# Machine-learning estimates for possibly hypothetical materials

| Crystal | Space group | Method | Compression modulus [GPa] |
|---|---|---|---|
| Rb3KBa2Cu2 | P-3m1 | ML-r2SCAN | 8 |
| Yb3Y6Sc10Al6Pt9 | P3m1 | ML-PBEsol | 90 |
| Mo2SbBi2 | P21/m | ML-PBEsol | 67 |
| HfAsPS6 | R3 | ML-r2SCAN+rVV10 | 20 |
| Sc3FeCr2O12 | C2/c | ML-r2SCAN | 134 |
| Pd2PtAu | R-3m | ML-r2SCAN | 196 |
| CrH2C4PO4 | Cmce | ML-r2SCAN | 8 |
| Ba3Ta4Hg2Bi6 | C2/m | ML-r2SCAN | 41 |
| Na3Mn2O6 | R-3 | ML-r2SCAN | 84 |
| Li20Ti5Mn3Pt2O30 | P-1 | ML-r2SCAN+U | 116 |
| Sr5Al2Ga3Cu7Pd4 | P3m1 | ML-r2SCAN | 61 |
| Yb7Ga4B36 | I4/mmm | ML-r2SCAN | 149 |
| TiV4Sb4 | I4/m | ML-r2SCAN | 66 |
| MgFePtSe4 | Pnma | ML-r2SCAN+U | 69 |
| SrCa6V4O17 | R-3m | ML-r2SCAN | 94 |
| RaZr5Si6S18 | P1 | ML-r2SCAN+rVV10 | 32 |
| Y8Fe8AgRu3 | P31m | ML-r2SCAN | 89 |
| HoHg2RhSeF9 | C2/m | ML-r2SCAN | 58 |
| MoNi2CdSn | P3m1 | ML-r2SCAN | 142 |
| BaMgSb | P4/nmm | ML-r2SCAN | 31 |
| Ba4Ru3O10 | I4/mmm | ML-r2SCAN | 151 |
| Y3ScTiTe3 | P-6c2 | ML-r2SCAN | 66 |
| Al2Co3Si5 | C2/c | ML-r2SCAN | 172 |
| Nb12Ir3C8 | P63/mcm | ML-r2SCAN | 267 |